Output of a DFT surrogate (not simulated directly).

Ag<sub>3</sub>Ru–a-HfO<sub>2</sub> interface by ML-r2SCAN (remark: a learned potential made the glass) -> unrelaxed interfacial separation energy per unit area 0.60 J/m²
Sb<sub>3</sub>Au–a-ZrO<sub>2</sub> interface by ML-r2SCAN (remark: a learned potential made the glass) -> unrelaxed interfacial separation energy per unit area 0.34 J/m²